compound & space group & case & method & remark & result \\
\hline
interface of In$_{0.5}$Ga$_{0.5}$As$_{0.0625}$Sb$_{0.9375}$ with In$_{0.125}$Al$_{0.875}$As$_{0.4375}$Sb$_{0.5625}$, pseudomorphic on CdSe$_{0.3125}$Te$_{0.6875}$(110) & - & - & ML-HSE06 + spin-orbit coupling & this method failed a lab check & valence band step from In$_{0.125}$Al$_{0.875}$As$_{0.4375}$Sb$_{0.5625}$ to In$_{0.5}$Ga$_{0.5}$As$_{0.0625}$Sb$_{0.9375}$ 0.4 eV \\
Mg2PtAu & Amm2 & - & ML-r2SCAN & - & formation enthalpy -0.7 eV atom⁻¹ \\
C$_{10}$H$_{8}$PbClN$_{3}$O$_{2}$ & P$\bar{1}$, No. 2 & (100) surface, from the bulk band edges & ML-r2SCAN+rVV10 & - & ionization potential 5.8 eV \\
C$_{4}$H$_{10}$N$_{2}$Br & P2$_{1}$/c, No. 14 & - & ML-r2SCAN+rVV10 & - & conduction-band effective mass 2.6 mₑ \\
Mn$_{5}$CP$_{2}$ & Pnma, No. 62 & - & ML-PBEsol & - & bulk modulus B$_{0}$ 240 GPa \\
VPd3 on AlGaAs2(001) & - & - & ML-r2SCAN with HSE06 band edges & this method failed a lab check & Φ$_{Bn}$ 1.0 eV \\
CuAu(101) bonded to Zr-terminated CaZrO$_{3}$(010) & - & - & ML-r2SCAN+rVV10 with HSE06 band edges & - & Φ$_{Bn}$ 2.5 eV \\
ordered CdSe$_{0.2}$S$_{0.8}$ & R3m, No. 160 & Cd-site Cu (CuCd), in the growth that favours it most & ML-r2SCAN+rVV10 with HSE06 band edges & further charges may be stable & ΔH$_{f}$ (E$_{F}$ = E$_{VBM}$ + E$_{g}$/2) 0.4 eV \\
LaTcRhSi2 & I-4m2 & - & ML-r2SCAN & - & predicted band gap 0.0 eV \\
TiSi$_{2}$(010) [Cmcm] grown on In$_{4}$Sn$_{3}$O$_{12}$(001) & - & - & ML-r2SCAN+rVV10 & this method failed a lab check & ideal work of separation (W$_{sep}$) 2.6 J/m² \\
intermetallic TaGaPt & Pnma, No. 62 & - & ML-r2SCAN & - & predicted band gap 0.0 eV \\
Fm-3m Al(100) on P4/mmm HgSn(001) & - & - & ML-r2SCAN+rVV10 & this method failed a lab check & ideal work of separation (W$_{sep}$) 1.3 J/m² \\
amorphous P$_{12}$S$_{22}$Sb$_{45}$Se$_{21}$ & - & - & ML-r2SCAN & a learned potential made the glass & static dielectric constant 28 \\
intermetallic Ca$_{3}$Au$_{7}$Ga$_{4}$ & C2/m, No. 12 & - & ML-r2SCAN & - & bulk modulus B$_{0}$ 85 GPa \\
TiWSiO$_{4}$(PO$_{4}$)$_{2}$ & P$\bar{1}$, No. 2 & (001) surface, from the bulk band edges & ML-HSE06 & - & ionization potential 9.9 eV \\
Ra$_{2}$GeH$_{8}$ & C2/m, No. 12 & - & ML-r2SCAN & - & conduction-band effective mass 0.6 mₑ \\